orthorhombic Ga2Fe3Ge2 (Cmmm) by ML-r²SCAN => formation energy 0.04 eV per atom
orthorhombic BaNaF3 (Pnma) by ML-HSE06 => formation energy -3.49 eV per atom